According to ML-r²SCAN+rVV10 with HSE06 band edges, an Y(0001) coating on MgF2(110) (rutile type) has an electron barrier of 1.9 eV.
At the ML-r²SCAN+rVV10 with HSE06 band edges level, a Ru(0001) coating on Ta3N5(011) (pseudobrookite type) shows an electron barrier of 0.3 eV.
At the ML-r²SCAN+rVV10 with HSE06 band edges level, an In(101) coating on PbWO4(101) (scheelite type) shows an electron barrier of 1.6 eV.
According to ML-r²SCAN+rVV10 with HSE06 band edges, a Na(110) coating on In2O3(110) (bixbyite structure) has an electron barrier of -0.5 eV.
At the ML-r²SCAN+rVV10 with HSE06 band edges level, a Cd(0001) coating on ZrO2(001) (baddeleyite structure) shows an electron barrier of 0.9 eV.
At the ML-r²SCAN+rVV10 with HSE06 band edges level, a Ni(001) coating on LiTaO3(10−10) (lithium niobate type) shows an electron barrier of 1.5 eV.
According to ML-r²SCAN+rVV10 with HSE06 band edges, a CuAu(101) coating on Sn-terminated CaSnO3(010) (orthorhombic perovskite type) has an electron barrier of 1.6 eV.
According to ML-r²SCAN+rVV10 with HSE06 band edges, Rh(111) on PbO(001) (litharge structure) has an electron barrier of 0.8 eV.